Surrogate-model predictions (not calculations)

ML-r2SCAN+rVV10 gives a (010)-oriented PbHfO<sub>3</sub> surface (space group Pnma, no. 62) an IP of 5.26 eV. ML-r²SCAN gives a (110)-oriented Ba<sub>2</sub>SrGa<sub>2</sub>O<sub>6</sub> surface (space group C2/m, no. 12) an IP of 4.45 eV. ML-r2SCAN+rVV10 gives a (111)-oriented SnCN<sub>2</sub> surface (space group P4<sub>2</sub>/mmc, no. 131) an IP of 4.92 eV. ML-r²SCAN gives a (221)-oriented PdHf<sub>7</sub>O<sub>16</sub> surface (space group C2/c, no. 15) an IP of 6.69 eV. ML-r2SCAN+rVV10 gives a (100)-oriented K<sub>6</sub>V<sub>3</sub>Cu<sub>3</sub>Bi<sub>4</sub>S<sub>8</sub> surface (space group I-42d, no. 122) an IP of 3.58 eV. ML-r2SCAN+rVV10 gives the (011) surface of RbYLa2Sb2Te2 (space group Fmm2) an IP of 3.94 eV. ML-r2SCAN+rVV10 predicts that a (010)-oriented Cs<sub>3</sub>Ca<sub>4</sub>Ga<sub>3</sub>Te<sub>8</sub>S<sub>2</sub> surface (space group C2, no. 5) has an IP of 4.47 eV. ML-r²SCAN predicts that the (10-11) surface of ZrGe2O6 (space group P-31m) has an IP of 7.47 eV. ML-r²SCAN gives a (010)-oriented NaAcZnSnPbSe<sub>5</sub> surface (space group Cm, no. 8) an IP of 4.93 eV. ML-r²SCAN gives the (011) surface of Rb2Mo(O2)4 (space group P21/c) an IP of 4.84 eV. ML-r2SCAN+rVV10 gives a (001)-oriented RbHg<sub>2</sub>Be<sub>2</sub>As<sub>3</sub> surface (space group Pmmm, no. 47) an IP of 1.69 eV. ML-r²SCAN gives a (11-20)-oriented Sb<sub>6</sub>TeO<sub>12</sub> surface (space group P6<sub>3</sub>/mmc, no. 194) an IP of 5.80 eV. ML-r²SCAN gives a (116)-oriented Hg<sub>2</sub>BeSe<sub>3</sub> surface (space group P-4m2, no. 115) an IP of 5.68 eV. ML-r2SCAN+rVV10 predicts that the WNbCsN4(0001) surface (space group R-3m) has an IP of 3.71 eV. ML-r2SCAN+rVV10 gives a (101)-oriented ordered Mg<sub>0.5</sub>Cd<sub>0.5</sub>Sb<sub>2</sub> surface (space group C2, no. 5) an IP of 4.71 eV. ML-r²SCAN gives the (110) surface of KSc5S8 (space group C2/m) an IP of 5.53 eV.